ML estimates for materials that may not exist (not simulated directly).

At the ML-r²SCAN+rVV10 level, the ZrS$_{3}$ monolayer/PdBi$_{2}$ interface shows a unrelaxed work of separation of 0.36 J/m².

According to ML-r²SCAN+rVV10, the α-In$_{2}$Se$_{3}$ monolayer (octahedral In down)/TiN (100) interface has a unrelaxed work of separation of 1.04 J/m².

According to ML-r²SCAN+rVV10, monolayer MoSi2N4 on HfTe2 has a unrelaxed work of separation of 0.27 J/m².

According to ML-r²SCAN+rVV10, the Bi$_{2}$Se$_{3}$ monolayer/Sb (01$\bar{1}$2) interface has a unrelaxed work of separation of 0.34 J/m².

At the ML-r²SCAN+rVV10 level, the Bi$_{2}$Te$_{3}$ monolayer/Pb (100) interface shows a unrelaxed work of separation of 0.39 J/m².

At the ML-r²SCAN+rVV10 level, the BiOCl monolayer/Cd (0001) interface shows a unrelaxed work of separation of 0.31 J/m².

According to ML-r²SCAN+rVV10, the ZrS$_{3}$ monolayer/ZrTe$_{2}$ interface has a unrelaxed work of separation of 0.27 J/m².

According to ML-r²SCAN+rVV10, monolayer HfSe2 on NbN(100) has a unrelaxed work of separation of 1.27 J/m².

At the ML-r²SCAN+rVV10 level, monolayer SnS on NbSe2 shows a unrelaxed work of separation of 0.40 J/m².

According to ML-r²SCAN+rVV10, the MoSi$_{2}$N$_{4}$ monolayer/VS$_{2}$ interface has a unrelaxed work of separation of 0.32 J/m².

At the ML-r²SCAN+rVV10 level, the WSSe monolayer (Se side down)/Ca$_{2}$N interface shows a unrelaxed work of separation of 1.08 J/m².

At the ML-r²SCAN+rVV10 level, the MoS$_{2}$ monolayer/Ni (110) interface shows a unrelaxed work of separation of 1.74 J/m².

At the ML-r²SCAN+rVV10 level, monolayer Sb2Te3 on NiSi2(111) shows a unrelaxed work of separation of 0.59 J/m².

At the ML-r²SCAN+rVV10 level, the BiOCl monolayer/HfN (100) interface shows a unrelaxed work of separation of 1.18 J/m².

At the ML-r²SCAN+rVV10 level, the WS$_{2}$ monolayer/Cu$_{3}$Au (111) interface shows a unrelaxed work of separation of 0.71 J/m².

According to ML-r²SCAN+rVV10, monolayer GaSe on PtTe has a unrelaxed work of separation of 0.28 J/m².

At the ML-r²SCAN+rVV10 level, the HfS$_{2}$ monolayer/Sn (101) interface shows a unrelaxed work of separation of 0.39 J/m².

At the ML-r²SCAN+rVV10 level, monolayer ZrS3 on Ti2CCl2 shows a unrelaxed work of separation of 0.28 J/m².

According to ML-r²SCAN+rVV10, the SnO monolayer/Ti$_{3}$C$_{2}$Cl$_{2}$ interface has a unrelaxed work of separation of 0.19 J/m².

According to ML-r²SCAN+rVV10, monolayer α-In2Se3 (octahedral In down) on TaSe2 has a unrelaxed work of separation of 0.24 J/m².

At the ML-r²SCAN+rVV10 level, monolayer ZrS3 on TiTe2 shows a unrelaxed work of separation of 0.28 J/m².

According to ML-r²SCAN+rVV10, the Bi$_{2}$Se$_{3}$ monolayer/Rh (111) interface has a unrelaxed work of separation of 1.67 J/m².

According to ML-r²SCAN+rVV10, the TiS$_{3}$ monolayer/Nb$_{2}$CS$_{2}$ interface has a unrelaxed work of separation of 0.31 J/m².

According to ML-r²SCAN+rVV10, the HfSe$_{2}$ monolayer/Ti (0001) interface has a unrelaxed work of separation of 2.32 J/m².